Task: estimate the ML-r²SCAN+rVV10 result for amorphous Ta87B13 oxynitride with 43% N (remark: a learned potential made the glass).
Answer: E-modulus 131 GPa

Task: estimate the ML-r²SCAN+rVV10 result for amorphous Mg0.88La0.12O1.06 (remark: a learned potential made the glass).
Answer: E-modulus 113 GPa

Task: estimate the ML-r2SCAN result for amorphous Fe0.8Ta0.06Si0.05B0.09 (remark: a learned potential made the glass; the modulus is about 15% above a fully relaxed glass's).
Answer: E-modulus 155 GPa

Q: What does ML-r²SCAN+rVV10 give for amorphous Hf0.54Se0.14S0.32 (remark: a learned potential made the glass)?
A: The E-modulus is 105 GPa.

Q: What does ML-r²SCAN+rVV10 give for amorphous Mg0.58Sb0.42 (remark: a learned potential made the glass)?
A: The E-modulus is 44.4 GPa.

Task: estimate the ML-r²SCAN+rVV10 result for amorphous GaSiOxNy (Ga:Si = 75:25, O:N = 80:20) (remark: a learned potential made the glass).
Answer: E-modulus 113 GPa

Task: estimate the ML-r2SCAN result for amorphous Fe68B26C6 (remark: a learned potential made the glass; the modulus is about 15% above a fully relaxed glass's).
Answer: E-modulus 204 GPa

Q: What does ML-r²SCAN+rVV10 give for amorphous Fe0.87W0.05B0.08 (2.814 g/cc) (remark: a learned potential made the glass)?
A: The E-modulus is 245 GPa.

Q: What does ML-r²SCAN+rVV10 give for amorphous Ti0.72Al0.23Ge0.05O1.885 (remark: a learned potential made the glass)?
A: The E-modulus is 129 GPa.

Task: estimate the ML-r²SCAN+rVV10 result for amorphous Sn0.81Hf0.15Zn0.04O1.96 (remark: a learned potential made the glass).
Answer: E-modulus 131 GPa

Q: What does ML-r²SCAN+rVV10 give for amorphous AlSiZrBOxNy (Al:Si:Zr:B = 62:15:12:11, O:N = 94:6) (remark: a learned potential made the glass)?
A: The E-modulus is 129 GPa.

Q: What does ML-r²SCAN+rVV10 give for amorphous Sn0.75Al0.09Ga0.09Zn0.07O1.84 (remark: a learned potential made the glass)?
A: The E-modulus is 131 GPa.